Machine-learning estimates, not calculations

4H-silicon carbide [P63mc, hexagonal], vacancy-mediated S diffusion on the C sublattice, neutral charge state; ML-estimated HSE; migration barrier: 3.66 eV